Machine-learning estimates, not calculations

## C2/c BiO2(111) on P63/mmc WSe2(0001)
estimated r²SCAN+rVV10 results
work of separation per unit area: 0.4 J/m^2